Estimates for ideal, clean interfaces

Crystal  Theory  Remark  Result
YZn(111)/Cr3C(010) interface  ML-estimated r2SCAN+rVV10  -  work per unit area to separate the interface into two free surfaces 3.93 J/m²
Os(0001) on top of In2O3(11−20) (corundum type)  ML-estimated r2SCAN+rVV10  this method failed a lab check: a work of adhesion's change between two substrates  reversible work per unit area to separate the interface into two free surfaces 1.96 J/m²
Cmcm HfSi2(010) on R-3m Sr3P2O8(01-12)  ML-estimated r2SCAN+rVV10  this method failed a lab check: work of separation  work per unit area to separate the interface into two free surfaces 1.12 J/m²
P63mc CdSe(11-20) on R-3m BaNiF6(10-10)  ML-estimated r2SCAN+rVV10  -  work per unit area to separate the interface into two free surfaces 0.5 J/m²
LaMg(111)/ZrB2(0001) interface  ML-estimated r2SCAN+rVV10  -  work per unit area to separate the interface into two free surfaces 4.2 J/m²
SrBiO3(10-1)/BiSe2(100) interface  ML-estimated r2SCAN+rVV10  -  work per unit area to separate the interface into two free surfaces 0.98 J/m²
I-42d CdSnAs2(101) on F-43m NbRuSb(110)  ML-estimated r2SCAN+rVV10  -  work per unit area to separate the interface into two free surfaces 1.81 J/m²
TaO2(100)/PbS(111) interface  ML-estimated r2SCAN+rVV10  this method failed a lab check: work of separation  work per unit area to separate the interface into two free surfaces 0.4 J/m²